Values estimated by a neural network for possibly hypothetical materials (not calculations)

KPrO2 (0001) covered by YVO4 (100) was studied in ML-r2SCAN+rVV10 with HSE06 band edges (remark: 4f levels left out), where its band offset VBM(film) − VBM(substrate) equals -3.6 eV. VFe2Pt9 in P4/mmm was studied in ML-r2SCAN+rVV10, where its predicted band gap equals 0.0 eV. Within ML-r2SCAN, Y3Pd8In in R3m is found to have a Drude plasma energy ħΩ_p of 2.9 eV. GaCl3(001) in Cmce was studied in ML-r2SCAN, where its ionisation energy equals 8.3 eV. Y2ScPt4Ga3(111) in P-4m2 was studied in ML-r2SCAN, where its surface formation energy equals 1.3 J/m². Within ML-r2SCAN+rVV10, LiInCl4(110) in Pbcn is found to have an ionisation energy of 8.2 eV. Mg2HgCuS4(102) in I-42m was studied in ML-r2SCAN+rVV10, where its ionisation energy equals 5.8 eV. the Hf3Rh5–InGaP2 (001) interface was studied in ML-r2SCAN with HSE06 band edges (remark: this method failed a lab check), where its n-type Schottky barrier height equals 0.8 eV. Within ML-r2SCAN+rVV10, monolayer MoSe2 on 1T-TaS2 is found to have an ideal work of separation (unrelaxed) of 0.3 J/m². amorphous Ga–Zn–Sn–Si–O (20.8 at.% Ga, 7.5 at.% Zn, 5.9 at.% Sn, 5.1 at.% Si and 60.7 at.% O) was studied in ML-r2SCAN+rVV10 (remark: a learned potential made the glass), where its mass density ρm equals 5.1 g/cm3. Cs2SbOF5 in I4mm was studied in ML-r2SCAN, where its hole effective mass mp* equals 8 m₀. La3AuGeS7(10-10) in P63 (from the bulk band edges) was studied in ML-r2SCAN, where its ionisation energy equals 5.6 eV.